Approximate values: calculated results with some random noise added.

If you need the segregation energy from the bulk for an amorphous Ti₀.₆₂Si₀.₃₈ contact on Si (sample 2) with Sn in place of the Si atom at site 8 in the film (adjacent to 8 Ti and 1 Si), approximate r²SCAN (VASP, relaxed, spin orbit: False) gives 0.81 eV.
Q: What is the approximate dielectric-dependent hybrid with spin–orbit coupling hole barrier from the first layer into the second for the KNbO₃/LaAl₀.₂₅Sc₀.₇₅O₃ heterojunction on a (001) K₀.₅Na₀.₅TaO₃ substrate? A: 0.3 eV.
Our approximate HSE06 hybrid DFT estimate of the binding energy (positive if they attract) (between neutral defects) for a vacancy of Sn next to a vacancy of Sn in alpha-SnO (P4/nmm) (remark: the host may rearrange around v_Sn–v_Sn(-2)) is about -0.12 eV.
With exchange and correlation described by approximate r2SCAN meta-GGA, the vacancy formation energy for diffusion of Ir-site Nb via Ir vacancies in Ir (iridium) (Fm3̄m, fcc) is about 1.59 eV.
The activation energy of diffusion obtained with approximate r2SCAN meta-GGA for diffusion of Mo-site Re via Mo vacancies in Mo (molybdenum) (Im3̄m, bcc) is about 4.95 eV.
With the approximate HSE06 hybrid DFT functional, the metastable transition level below conduction band (-2/-3) for Al on Hf's site next to Ga on Hf's site in HfZrO4 (Pc, an ordered alloy) works out to 0.3 eV.
The approximate dielectric-dependent hybrid with spin–orbit coupling data give the hole barrier from the first layer into the second for the KTa₀.₅Sb₀.₅O₃/YLuO₃ heterojunction on a (001) KTa₀.₅Sb₀.₅O₃ substrate as -0.60 eV.
For reference, the approximate PBE0 binding energy (positive if they attract) (Al_Si(-1) + Si_N(-1) → Al_Si–Si_N(-2)) for Al on Si's site next to Si on N's site in β-Si3N4 (P63/m) is about -0.5 eV.
For a vertical LaOI/YOI heterostructure of monolayers, the electron barrier from the lower sheet into the upper at the approximate r²SCAN+rVV10 with HSE06 band edges level of theory is 0.14 eV.
In this work, the solute-vacancy binding energy (positive if they attract) for diffusion of Pt-site Ti via Pt vacancies in Pt (platinum) (Fm3̄m, fcc) (remark: The lowest form has the vacancy as far from the guest as the definition allows, so they may repel, and be kept together only by the definition) at the approximate r2SCAN meta-GGA level is 0.1 eV.
For F on O's site next to Ga on Hf's site in HfZrO4 (Pc, an ordered alloy) (remark: the host may rearrange around F_O–Ga_Hf(-2); some electrons of Ga_Hf(-3) may be the host's own; the host may rearrange around Ga_Hf(-3)), the binding energy (positive if they attract) (Fermi level at the conduction band's bottom) expected from approximate HSE06 hybrid DFT is about 0.33 eV.
The binding energy (positive if they attract) (Al_Si(-1) + P_Si(+1) → Al_Si–P_Si(0)) obtained with approximate HSE06 hybrid DFT for a defect pair of P replacing Si and Al replacing Si in 4H-silicon carbide is 0.29 eV.
The table lists the approximate r2SCAN meta-GGA binding energy (positive if they attract) (N_O(+1) + v_Mg(0) → N_O–v_Mg(+1)) for a defect pair of the Mg vacancy and N replacing O in MgO (magnesia) (Fm3̄m) (remark: N_O–v_Mg can rearrange into a lower defect) as about 2.8 eV.
